| compound | symmetry | theory | formation energy [eV/atom] |
|---|---|---|---|
| Y4Ir3Cu | P4/mmm | ML-r²SCAN | -0.73 |